Q: What does ML-r2SCAN+rVV10 give for GeS monolayer contacted by ZrSiSe?
A: The unrelaxed work of separation is 0.3 J/m².

Q: What does ML-r2SCAN+rVV10 with HSE06 band edges give for LiTaO3(10−10) with a Ni(001) overlayer?
A: The electron barrier is 1.5 eV.